# Approximate values from a learned model for real and hypothetical materials (not calculations)

* cubic Rh₂Ga intermetallic (Fm3̄m, no. 225): ML-r²SCAN ZPE 30 meV per atom
* tetragonal barium scandium zinc oxide Ba₅Sc₈Zn₄O₂₁ (I4/m, no. 87): ML-r²SCAN ZPE 58 meV per atom
* Ta2CoSeS2 (P3m1): ML-r2SCAN+rVV10 ZPE 40 meV per atom
* monoclinic Sr₂MnGeO₆ (C2/m, no. 12): ML-r2SCAN+U ZPE 62 meV per atom
* tetragonal Ta₄Cr₂CuNi₄O₂₀ (P4/mmm, no. 123): ML-r2SCAN+U ZPE 69 meV per atom
* orthorhombic zinc beryllium selenide ZnBe₂Se₃ (Fdd2, no. 43): ML-r²SCAN ZPE 49 meV per atom
* hexagonal Al₄MnSi₃O₁₃ (P6₃, no. 173): ML-r2SCAN+U ZPE 95 meV per atom
* monoclinic Na₂CS₃ (C2/c, no. 15): ML-r²SCAN ZPE 50 meV per atom
* rhombohedral NiZr(SO₄)₃ (R3c, no. 161): ML-r²SCAN ZPE 95 meV per atom
* Ca3Cu2O4I2 (I4/mmm): ML-r²SCAN ZPE 44 meV per atom
* orthorhombic plutonium indium hafnium oxide PuIn₂HfO₈ (Cmmm, no. 65): ML-r²SCAN ZPE 60 meV per atom
* K2MgP (P4/nmm): ML-r²SCAN ZPE 27 meV per atom
* tetragonal NdLa₂O₄F (P4/mmm, no. 123): ML-r²SCAN ZPE 47 meV per atom
* cubic holmium bismuth oxide Ho₃Bi₅O₁₂ (I4̄3m, no. 217): ML-r²SCAN ZPE 52 meV per atom
* rhombohedral SrMgGePt₃Se₆O₂₇ (R3, no. 146): ML-r²SCAN ZPE 76 meV per atom
* orthorhombic manganese iron aluminum oxide MnFeAlO₄ (Imma, no. 74): ML-r2SCAN+U ZPE 72 meV per atom
* monoclinic Ca₂B₂O₅ (P2₁/c, no. 14): ML-r²SCAN ZPE 97 meV per atom
* monoclinic neodymium niobium oxide NdNbO₄ (C2/c, no. 15): ML-r²SCAN ZPE 65 meV per atom
* orthorhombic ZnCoCu₂AuF₁₂ (Cmm2, no. 35): ML-r²SCAN ZPE 49 meV per atom
* monoclinic sodium gallium niobium oxide NaGaNb₂O₇ (C2, no. 5): ML-r²SCAN ZPE 67 meV per atom
* TeO3 (P63/mmc): ML-r²SCAN ZPE 78 meV per atom
* orthorhombic calcium niobium sulfide CaNbS₃ (Pnma, no. 62): ML-r²SCAN ZPE 38 meV per atom
* triclinic K₈Li₇PSe₂S₈ (P1, no. 1): ML-r²SCAN ZPE 38 meV per atom
* monoclinic zinc rhodium oxide Zn₂Rh₃O₈ (C2/m, no. 12): ML-r²SCAN ZPE 67 meV per atom